At the ML-r2SCAN+rVV10 level, amorphous Sn–Si–Ge–O (12.7 at.% Sn, 11 at.% Si, 9.7 at.% Ge and 66.7 at.% O) (remark: a learned potential made the glass) shows a formation energy of -2.07 eV/atom. According to ML-r2SCAN+rVV10, amorphous YPTe (atomic ratio Y:P:Te = 29:34:37) (remark: a learned potential made the glass) has a formation energy of -0.83 eV/atom.